Q: What does ML-DFT (r2SCAN) give for La3U3Zn4Cu4O10 [R3m]?
A: The absorptive part of the interband relative permittivity at 0.75 eV is 10.3.

Q: What does ML-DFT (r2SCAN) give for Tc3Sb2Se2 [C2/m]?
A: The D_calc is 8.11 g/cm3.

Task: estimate the ML-DFT (r2SCAN) result for Ni2SiO4 [Fddd, no. 70].
Answer: D_calc 5.00 g/cm3

Q: What does ML-DFT (r2SCAN) give for Ca2Fe2CN2 [C2/m]?
A: The D_calc is 4.17 g/cm3.

Q: What does ML-r2SCAN+rVV10 give for RbNi4Bi12 [P3, no. 143]?
A: The maximum local magnetic moment is 0.275 μB.

Task: estimate the ML-r2SCAN shifted to the HSE06 gap + spin-orbit coupling result for La4AsPH6 [Fm-3m, no. 225].
Answer: index of refraction at 589 nm 3.36

Q: What does ML-r2SCAN shifted to the HSE06 gap give for Li3La2(BO3)3 [P2_1/c, no. 14]?
A: The Abbe value is 59.6.

Q: What does ML-r2SCAN+U give for Zn2MnTeO6 [C2/c, no. 15]?
A: The atomic volume is 11.9 Å³ per atom.

Q: What does ML-DFT (r2SCAN) give for NiIr3B3 [R-3, no. 148]?
A: The absorptive part of the interband relative permittivity at 1 eV is 42.8.

Task: estimate the ML-r2SCAN+rVV10 result for Na2In2SiSe6 [Pm, no. 6].
Answer: estimated min. direct gap 2.05 eV

Q: What does ML-DFT (r2SCAN) give for Ag2HgGeTe4 [Fmm2, no. 42]?
A: The imaginary part of the dielectric constant at a wavelength of 633 nm is 6.3.

Task: estimate the ML-hybrid DFT (HSE06) result for ZnVO3 [P2_1/m, no. 11].
Answer: normal-incidence reflectivity from ε∞ 0.122

Task: estimate the ML-DFT (r2SCAN) result for BaCr5Se8 [P1, no. 1].
Answer: universal elastic anisotropy index 0.44

Q: What does ML-r2SCAN and HSE06 give for Nd3MnBS7 [P6_3, no. 173]?
A: The Δn is 0.019.

Task: estimate the ML-DFT (r2SCAN) result for LaCaPO [P4/nmm, no. 129] (at a temperature of 300 K).
Answer: κL along c 3.8 W m-1 K-1

Q: What does ML-r2SCAN+rVV10 give for Ge2SiSe4 [P2_1/c, no. 14]?
A: The mh* (DOS) is 2.18 m_0.